Machine-learning estimates, not calculations

According to ML-HSE06, a nearest-neighbor pair of Ti at a Hf site and a Te_O substitution in monoclinic HfO2 (remark: shallow levels aren't counted) has a thermodynamic charge transition level (+4/+2) from the valence band of 1.47 eV.

According to surrogate HSE06, an interstitial H atom in the first coordination shell of Ag substituting for Si in alpha-quartz SiO2 has a stabilization energy of the pair in Ag_Si(-3) + H_i(+1) → Ag_Si–H_i(-2) of 4.09 eV.

According to ML-predicted r2SCAN, Ni_Si bound to a nearest-neighbour Si vacancy in charge state +1 in SiC (F-43m) (3C) has an energy barrier for diffusion (excluding formation) of 4.85 eV.